Within ML-r²SCAN, amorphous Hf65Co22Si13 (remark: a learned potential made the glass) is found to have a density of 12.5 g/cm³.